Q: What does ML-r²SCAN+rVV10 with HSE06 band edges give for Cr(100) [Im-3m] on top of Sr3P2O8(0001) [R-3m] (remark: this method failed a lab check)?
A: The n-type Schottky barrier height is 2.6 eV.